Properties predicted by machine learning for known or invented materials:

| compound | symmetry | system | method | γ_surf [J/m²] |
|---|---|---|---|---|
| orthorhombic Si3As2S3 | Cmc21 | (310) face | ML-r2SCAN+rVV10 | 0.6 |
| monoclinic CsLaI3 | P21/c | (011) face | ML-r2SCAN meta-GGA | 0.1 |
| rhombohedral ScBiTe3 | R3m | (11-20) face | ML-r2SCAN+D4 | 0.6 |
| hexagonal ZnMnO3 | P63/mmc | (20-21) face | ML-r2SCAN meta-GGA | 1.3 |
| Ti6SN2 | P-31m | (2-1-11) surface | ML-r2SCAN+rVV10 | 2.2 |
| tetragonal NaCuIn2Te4 | I-4 | (102) face | ML-r2SCAN+rVV10 | 0.4 |
| rhombohedral Li12NdB3O16 | R3m | (10-11) face | ML-r2SCAN meta-GGA | 0.7 |
| tetragonal ordered Ba0.5Ca0.5V2FeNiO8 | I-4 | (110) face | ML-r2SCAN+U | 0.8 |